ML-r2SCAN with HSE06 band edges gives a Ta$_{2}$Ni contact on Si (110) (remark: this method failed a lab check) a Schottky barrier Φ$_{n}$ of 0.5 eV.
ML-r²SCAN predicts that the (011) surface of Y2MnSi (Amm2) has a work function of 3.0 eV.
ML-r2SCAN+rVV10 with HSE06 band edges gives Nb on Mo's site in MoTe2 (P63/mmc) (remark: further charges may be stable) a (0/-) level relative to the valence band maximum of 0.1 eV.
ML-r²SCAN predicts that Na$_{2}$Te$_{12}$Mo$_{2}$Pt$_{4}$W (No. 164) has an estimated band gap of 0.5 eV.
ML-r2SCAN+rVV10 gives amorphous La$_{0.48}$Si$_{0.4}$Al$_{0.12}$O$_{1.7}$ (remark: a learned potential made the glass) a density (d) of 4.6 g/cm³.
ML-r²SCAN predicts that the (10-14) surface of Tl8Ti5O14 (R-3c) has an ionization potential of 5.1 eV.
ML-r²SCAN gives V$_{15}$RhB$_{16}$ (No. 187) a ΔE$_{f}$ of -0.8 eV atom⁻¹.
ML-r2SCAN+rVV10 predicts that a film of AgLaOS (102) [P4/nmm] on Sr$_{2}$GeSe$_{4}$ (010) [Ama2] (remark: this method failed a lab check) has an ideal work of separation (W$_{sep}$) of 0.8 J m-2.
ML-r²SCAN gives BaCa$_{4}$Zr$_{2}$Pd$_{11}$ (No. 146) an estimated band gap of 0.0 eV.
ML-r²SCAN gives Hf6CoCu (I4/mmm) a Drude plasma frequency of 2.9 eV.
ML-r²SCAN predicts that Au$_{10}$Fe$_{59}$Ni$_{17}$P$_{14}$ glass (remark: a learned potential made the glass) has a ΔE$_{form}$ of -0.1 eV atom⁻¹.
ML-r²SCAN predicts that a neutral B vacancy in LaCoB4 (Pbam) (B-rich) has an E$_{f}$ of 1.8 eV.
ML-r2SCAN on a learned potential's paths gives N vacancy diffusion in LaP$_{2}$O$_{2}$N$_{3}$ (No. 14) (ion charge: 3, path: the easiest) a barrier height for migration of 1.5 eV.
ML-LDA predicts that the (021) surface of Sr$_{3}$Sc$_{3}$Al$_{2}$N$_{2}$ (No. 8) has a surface energy per unit area of 0.9 J m-2.
ML-HSE06 with spin-orbit coupling where it matters gives Bi$_{4}$As$_{2}$O$_{11}$ (No. 14) an electron effective mass of 1.2 m₀.
ML-r²SCAN gives the interface between ScMo and a-Al$_{2}$O$_{3}$ (remark: a learned potential made the glass) a work of separation with slabs frozen at the interface geometry of 3.7 J m-2.
ML-r2SCAN+rVV10 with HSE06 band edges gives In(101) on TiO2-ended SrTiO3(001) (cubic perovskite structure) a Schottky barrier Φ$_{n}$ of 0.1 eV.
ML-r²SCAN gives V$_{2}$Mo$_{15}$Sn$_{2}$ (No. 123) an estimated band gap of 0.0 eV.
ML-r²SCAN predicts that the interface between LuAl and a-Al$_{2}$O$_{3}$ (remark: a learned potential made the glass; this method failed a lab check) has an effective metal work function of 3.5 eV.
ML-HSE06 with spin–orbit coupling predicts that the interface of GaAs with Al$_{0.6875}$Ga$_{0.3125}$As, coherently strained to (001)-oriented Al$_{0.75}$Ga$_{0.25}$As (remark: this method failed a lab check) has a VBO (GaAs − Al$_{0.6875}$Ga$_{0.3125}$As) of 0.4 eV.
ML-r2SCAN with HSE06 band edges predicts that a Sc$_{2}$Pt contact on ZnO (0001) (remark: this method failed a lab check) has a Schottky barrier Φ$_{n}$ of -0.4 eV.
ML-r²SCAN gives LuAuIn (P-62m) a ΔE$_{f}$ of -0.8 eV atom⁻¹.
ML-r2SCAN+rVV10 predicts that the (100) surface of Sc3CrCl4 (I4/m) has a work function of 3.6 eV.
ML-r²SCAN gives amorphous Mg$_{0.7}$Zr$_{0.3}$O$_{1.3}$ (remark: a learned potential made the glass) a static dielectric constant ε$_{0}$ of 15.
ML-r2SCAN+rVV10 gives BaScAs (No. 139) a Drude plasma frequency of 2.1 eV.
ML-HSE predicts that ZnGaAlS$_{4}$ (No. 4) has an estimated band gap of 3.9 eV.
ML-r²SCAN predicts that V$_{3}$Re$_{4}$N$_{5}$ (No. 187) has an estimated band gap of 0.0 eV.
ML-r2SCAN+U gives Fe$_{2}$W$_{2}$O$_{9}$ (No. 167) (at 300 K) an isotopically pure lattice thermal conductivity of 6 W/mK.
ML-HSE predicts that the (01-12) surface of ScMo(SO4)2 (R-3) (from the bulk band edges) has an ionization potential of 7.5 eV.
ML-r²SCAN gives the (121) surface of TmAl$_{4}$ (No. 74) a work function of 4.1 eV.
ML-r2SCAN+rVV10 predicts that 1L WSi$_{2}$N$_{4}$/NbS$_{2}$ has an unrelaxed interfacial cleavage energy of 0.3 J m-2.
an ML model of a dielectric-dependent hybrid with spin–orbit coupling predicts that the interface of Ba$_{0.5}$Sr$_{0.5}$TiO$_{3}$ with K$_{0.5}$Na$_{0.5}$TaO$_{3}$, coherently strained to (001)-oriented PbTiO$_{3}$ (remark: this method failed a lab check) has a VBO (Ba$_{0.5}$Sr$_{0.5}$TiO$_{3}$ − K$_{0.5}$Na$_{0.5}$TaO$_{3}$) of 0.5 eV.